1. a-AlO1.29N0.14/InGaP2 insulator-semiconductor interface: ML-r2SCAN with hybrid band edges (remark: a learned potential made the glass; this method failed a lab check) electron barrier 2.10 eV
2. a-TaO1.82N0.45/single-layer WSe2 insulator-semiconductor interface: ML-r2SCAN with hybrid band edges (remark: a learned potential made the glass; this method failed a lab check) electron barrier 0.05 eV
3. amorphous Y0.8Zn0.2O1.4 on InGaP2: ML-r2SCAN with hybrid band edges (remark: a learned potential made the glass; this method failed a lab check) electron barrier 1.33 eV
4. a-PO1.09N0.27/GaN insulator-semiconductor interface: ML-r2SCAN with hybrid band edges (remark: a learned potential made the glass; this method failed a lab check) electron barrier 4.36 eV
5. amorphous Al0.5Si0.5O1.07N0.46 on GaN: ML-r2SCAN with hybrid band edges (remark: a learned potential made the glass; this method failed a lab check) electron barrier 2.92 eV
6. a-Al0.9P0.1O1.6/single-layer WS2 insulator-semiconductor interface: ML-r2SCAN with hybrid band edges (remark: a learned potential made the glass; this method failed a lab check) electron barrier 1.92 eV
7. amorphous Hf0.6Ga0.4O1.1N0.47 on monolayer MoS2: ML-r2SCAN with hybrid band edges (remark: a learned potential made the glass; this method failed a lab check) electron barrier 1.63 eV
8. a-Hf0.9Si0.1O1.45N0.36/4H-SiC insulator-semiconductor interface: ML-r2SCAN with hybrid band edges (remark: a learned potential made the glass; this method failed a lab check) electron barrier 0.59 eV
9. a-Ho2Ti2O7/GaN insulator-semiconductor interface: ML-r2SCAN with hybrid band edges (remark: a learned potential made the glass; this method failed a lab check; 4f levels left out) electron barrier 1.05 eV
10. a-Ca0.9Dy0.1O1.05/Si insulator-semiconductor interface: ML-r2SCAN with hybrid band edges (remark: a learned potential made the glass; this method failed a lab check; 4f levels left out) electron barrier 1.11 eV
11. a-PYO4/SiGe3 insulator-semiconductor interface: ML-r2SCAN with hybrid band edges (remark: a learned potential made the glass; this method failed a lab check) electron barrier 3.60 eV
12. a-LaTaO4/Ge insulator-semiconductor interface: ML-r2SCAN with hybrid band edges (remark: a learned potential made the glass; this method failed a lab check) electron barrier 2.51 eV
13. a-Dy0.7Zr0.3O1.41N0.16/GaN insulator-semiconductor interface: ML-r2SCAN with hybrid band edges (remark: a learned potential made the glass; this method failed a lab check; 4f levels left out) electron barrier 1.37 eV
14. amorphous Ti0.8Sr0.2O1.8 on 3C-SiC: ML-r2SCAN with hybrid band edges (remark: a learned potential made the glass; this method failed a lab check) electron barrier 1.25 eV
15. a-Ti0.6Ca0.4O1.6/AlGaAs2 insulator-semiconductor interface: ML-r2SCAN with hybrid band edges (remark: a learned potential made the glass; this method failed a lab check) electron barrier 0.52 eV
16. a-NB/InAs insulator-semiconductor interface: ML-r2SCAN with hybrid band edges (remark: a learned potential made the glass; this method failed a lab check) electron barrier 4.09 eV
17. a-In0.6Ga0.4O1.5/4H-SiC insulator-semiconductor interface: ML-r2SCAN with hybrid band edges (remark: a learned potential made the glass; this method failed a lab check) electron barrier -1.85 eV
18. a-Al2Ba2O5/4H-SiC insulator-semiconductor interface: ML-r2SCAN with hybrid band edges (remark: a learned potential made the glass; this method failed a lab check) electron barrier 0.68 eV
19. amorphous Al0.8B0.2O1.5 on InGaP2: ML-r2SCAN with hybrid band edges (remark: a learned potential made the glass; this method failed a lab check) electron barrier 2.68 eV
20. a-Si0.8Sr0.2O1.8/4H-SiC insulator-semiconductor interface: ML-r2SCAN with hybrid band edges (remark: a learned potential made the glass; this method failed a lab check) electron barrier 2.42 eV
21. amorphous La2Sr2O5 on monolayer MoSe2: ML-r2SCAN with hybrid band edges (remark: a learned potential made the glass; this method failed a lab check) electron barrier 3.06 eV
22. amorphous Pr0.6Si0.4O1.7 on GaN: ML-r2SCAN with hybrid band edges (remark: a learned potential made the glass; this method failed a lab check; 4f levels left out) electron barrier 2.43 eV
23. a-Al2Ga2O7/4H-SiC insulator-semiconductor interface: ML-r2SCAN with hybrid band edges (remark: a learned potential made the glass; this method failed a lab check) electron barrier -0.13 eV
24. a-Cd0.7Ti0.3O1.3/GaN insulator-semiconductor interface: ML-r2SCAN with hybrid band edges (remark: a learned potential made the glass; this method failed a lab check) electron barrier -0.75 eV
25. a-Al0.5Y0.5O1.29N0.14/InSb insulator-semiconductor interface: ML-r2SCAN with hybrid band edges (remark: a learned potential made the glass; this method failed a lab check) electron barrier 3.13 eV
26. a-Tm0.9Ca0.1O1.45/Ge insulator-semiconductor interface: ML-r2SCAN with hybrid band edges (remark: a learned potential made the glass; this method failed a lab check; 4f levels left out) electron barrier 2.63 eV
27. a-B0.8Pr0.2O1.6/SiGe insulator-semiconductor interface: ML-r2SCAN with hybrid band edges (remark: a learned potential made the glass; this method failed a lab check; 4f levels left out) electron barrier 3.34 eV
28. a-Al0.5Er0.5O1.09N0.27/Si insulator-semiconductor interface: ML-r2SCAN with hybrid band edges (remark: a learned potential made the glass; this method failed a lab check; 4f levels left out) electron barrier 1.46 eV
29. a-Al0.9Y0.1O0.91P0.39/4H-SiC insulator-semiconductor interface: ML-r2SCAN with hybrid band edges (remark: a learned potential made the glass; this method failed a lab check) electron barrier 0.68 eV
30. amorphous Hf1O1.71N0.19 on InGaAs2: ML-r2SCAN with hybrid band edges (remark: a learned potential made the glass; this method failed a lab check) electron barrier 2.64 eV
31. a-Ga0.6Ta0.4O1.9/GaN insulator-semiconductor interface: ML-r2SCAN with hybrid band edges (remark: a learned potential made the glass; this method failed a lab check) electron barrier 1.47 eV
32. a-Si0.9Ga0.1O1.42P0.35/GaN insulator-semiconductor interface: ML-r2SCAN with hybrid band edges (remark: a learned potential made the glass; this method failed a lab check) electron barrier 3.53 eV